Estimated by a model fitted to DFT

With ML-r²SCAN+rVV10, we obtain for P-3m1 TiSe2(0001) on Fm-3m Cu(110) a work of separation of 1.36 J/m².
Calculations on P63/mmc PtSn(10-11) on Pmmn Cu3Al(100) with ML-r²SCAN+rVV10 yield a work of separation of 2.53 J/m².
Calculations on Ta-terminated tantalum diboride (0001) covered by thallium(0001) with ML-r²SCAN+rVV10 (remark: this method has passed no lab check, and failed one on pairs that react) yield a work of separation of 2.25 J/m².
Calculations on potassium telluride (111) on top of zirconium dichloride (0001) with ML-r²SCAN+rVV10 yield a work of separation of 0.13 J/m².
Calculations on titanium aluminide (001) on top of silver aluminum sulfide (101) with ML-r²SCAN+rVV10 (remark: this method failed a lab check: work of separation) yield a work of separation of 3.05 J/m².
With ML-r²SCAN+rVV10, we obtain for niobium carbide (100) on top of ruthenium dioxide (101) a work of separation of 1.74 J/m².
With ML-r²SCAN+rVV10, we obtain for platinum silicide (101) on top of xenon difluoride (101) (remark: this method failed a lab check: work of separation) a work of separation of 1.46 J/m².
Calculations on Cu15Si4(110) on top of ScNi2(110) with ML-r²SCAN+rVV10 yield a work of separation of 4 J/m².
Calculations on hafnium nitride (100) on top of chromium dioxide (100) with ML-r²SCAN+rVV10 yield a work of separation of 3.54 J/m².
Calculations on platinum ditelluride (0001) on top of Ba2ZrO4(001) with ML-r²SCAN+rVV10 (remark: this method failed a lab check: work of separation) yield a work of separation of 0.38 J/m².
With ML-r²SCAN+rVV10, we obtain for HfW2(111) on top of beryllium aluminate (100) (remark: this method failed a lab check: work of separation) a work of separation of 3.02 J/m².
With ML-r²SCAN+rVV10, we obtain for ruthenium diboride (110) on top of Ru2Si(001) a work of separation of 4.61 J/m².
Calculations on I41/amd Sn(110) on P63/mmc Ta2GaC(0001) with ML-r²SCAN+rVV10 yield a work of separation of 3.23 J/m².
Calculations on CoGa3(001) on top of osmium diphosphide (101) with ML-r²SCAN+rVV10 (remark: this method failed a lab check: work of separation) yield a work of separation of 3.04 J/m².
With ML-r²SCAN+rVV10, we obtain for nickel monoboride (111) on top of lithium telluride (111) (remark: this method failed a lab check: work of separation) a work of separation of 0.65 J/m².
Calculations on lanthanum oxybromide (001) on top of ruthenium diphosphide (101) with ML-r²SCAN+rVV10 yield a work of separation of 0.49 J/m².
Calculations on Ti6O(0001) on top of barium fluoride (111) with ML-r²SCAN+rVV10 (remark: this method failed a lab check: work of separation) yield a work of separation of 1.08 J/m².
Calculations on P-3m1 SrMg2Sb2(0001) on P21 Te2O5(001) with ML-r²SCAN+rVV10 yield a work of separation of 0.92 J/m².
Calculations on Pnma Ir3Si4(100) on P-42m AgIn5Se8(001) with ML-r²SCAN+rVV10 (remark: this method failed a lab check: work of separation) yield a work of separation of 0.97 J/m².
With ML-r²SCAN+rVV10, we obtain for P6/mmm ThNi2(0001) on Fm-3m Ir2P(111) a work of separation of 5.27 J/m².
With ML-r²SCAN+rVV10, we obtain for TiAlN2(110) [rock salt (100)] on top of Ca4Bi2O(001) (remark: this method failed a lab check: work of separation) a work of separation of 0.65 J/m².
With ML-r²SCAN+rVV10, we obtain for gold(111) on top of TmAu(100) a work of separation of 3.26 J/m².
With ML-r²SCAN+rVV10, we obtain for scandium monotelluride (10-10) on top of zirconium pentatelluride (010) a work of separation of 0.48 J/m².
With ML-r²SCAN+rVV10, we obtain for vanadium nitride (100) on top of hexagonal lanthanum(0001) a work of separation of 2.05 J/m².
Calculations on P-3m1 SrMg2N2(0001) on C2/c BeP2(11-1) with ML-r²SCAN+rVV10 yield a work of separation of 1.34 J/m².
With ML-r²SCAN+rVV10, we obtain for calcium oxide (100) on top of Ba2PCl(10-14) a work of separation of 0.57 J/m².
With ML-r²SCAN+rVV10, we obtain for P6/mmm AlB2(10-12) on Fm-3m PbS(111) (remark: this method failed a lab check: work of separation) a work of separation of 0.63 J/m².
With ML-r²SCAN+rVV10, we obtain for lanthanum copper oxysulfide (001) on top of indium phosphide (110) a work of separation of 1.1 J/m².
Calculations on platinum manganese (001) on top of potassium zinc fluoride (100) with ML-r²SCAN+rVV10 (remark: this method failed a lab check: work of separation) yield a work of separation of 1.4 J/m².
With ML-r²SCAN+rVV10, we obtain for tantalum disilicide (0001) on top of IrGe4(0001) a work of separation of 3.01 J/m².
Calculations on Fe3Al2Si4(010) on top of titanium diantimonide (110) with ML-r²SCAN+rVV10 yield a work of separation of 2.28 J/m².
Calculations on TmIn3(100) on top of yttrium disilicate (110) with ML-r²SCAN+rVV10 (remark: this method failed a lab check: work of separation) yield a work of separation of 1.12 J/m².